Estimated by a model fitted to DFT

Crystal & Space group & Case & Method & Result \\
\hline
c-In$_2$O$_3$ & - & vanadium interstitial neighboring an aluminum substitutional on indium & ML-predicted HSE & pair binding energy (> 0 is attractive) for $\mathrm{Al_{In}}^{0}$ + $\mathrm{vanadium_{i}}^{+1}$ → ($\mathrm{Al_{In}}$-$\mathrm{vanadium_{i}}$)$^{+1}$ 0.47 eV \\
α-quartz SiO$_2$ & - & lithium substitutional on silicon neighboring an arsenic substitutional on silicon & ML-estimated HSE & pair binding energy (> 0 is attractive) for neutral defects 4.37 eV \\
monoclinic HfO$_2$ & - & sodium interstitial neighboring an iodine substitutional on oxygen & ML-predicted HSE & pair binding energy (> 0 is attractive) for neutral defects 1.12 eV \\
GaN & - & nitrogen self-interstitial neighboring a fluorine substitutional on nitrogen & ML-HSE & pair binding energy (> 0 is attractive) for neutral defects 2.71 eV \\
h-BN & P6$_3$/mmc & zirconium substitutional on boron neighboring an oxygen substitutional on nitrogen & ML-estimated HSE & pair binding energy (> 0 is attractive) for $\mathrm{O_{N}}^{+1}$ + $\mathrm{Zr_{B}}^{0}$ → ($\mathrm{O_{N}}$-$\mathrm{Zr_{B}}$)$^{+1}$ 1.64 eV \\
zircon-type HfSiO$_4$ & - & titanium substitutional on hafnium neighboring a strontium substitutional on hafnium & ML-estimated HSE & pair binding energy (> 0 is attractive) for neutral defects 0.49 eV \\
Si & - & vanadium interstitial neighboring substitutional sulfur & estimated HSE & pair binding energy (> 0 is attractive) for $\mathrm{S_{Si}}^{0}$ + $\mathrm{vanadium_{i}}^{0}$ → ($\mathrm{S_{Si}}$-$\mathrm{vanadium_{i}}$)$^{0}$ 1.65 eV \\
alpha-Al$_2$O$_3$ & R$\bar{3}$c & copper interstitial neighboring a zirconium substitutional on aluminum & estimated HSE & pair binding energy (> 0 is attractive) for $\mathrm{Zr_{Al}}^{0}$ + $\mathrm{Cu_{i}}^{+1}$ → ($\mathrm{Zr_{Al}}$-$\mathrm{Cu_{i}}$)$^{+1}$ 0.65 eV \\
4H-SiC & P6$_3$mc & zinc substitutional on carbon neighboring a boron substitutional on carbon & surrogate HSE & pair binding energy (> 0 is attractive) for $\mathrm{B_{C}}^{-1}$ + $\mathrm{Zn_{C}}^{0}$ → ($\mathrm{B_{C}}$-$\mathrm{Zn_{C}}$)$^{-1}$ 0.73 eV \\
GaAs & - & fluorine interstitial neighboring a molybdenum substitutional on gallium & estimated HSE & pair binding energy (> 0 is attractive) for $\mathrm{Mo_{Ga}}^{+2}$ + $\mathrm{F_{i}}^{-1}$ → ($\mathrm{Mo_{Ga}}$-$\mathrm{F_{i}}$)$^{+1}$ 0.77 eV \\
HfZrO4 & Pc & Re on Zr's site next to Y on Hf's site, an ordered alloy & ML-predicted HSE & pair binding energy (> 0 is attractive) for $\mathrm{Re_{Zr}}^{+3}$ + $\mathrm{Y_{Hf}}^{-1}$ → ($\mathrm{Re_{Zr}}$-$\mathrm{Y_{Hf}}$)$^{+2}$ 0.56 eV \\
β-Ga2O3 & C2/m & Be on Ga's site next to interstitial Cr & ML-estimated HSE & pair binding energy (> 0 is attractive) for $\mathrm{Be_{Ga}}^{0}$ + $\mathrm{Cr_{i}}^{+3}$ → ($\mathrm{Be_{Ga}}$-$\mathrm{Cr_{i}}$)$^{+3}$ 1.56 eV \\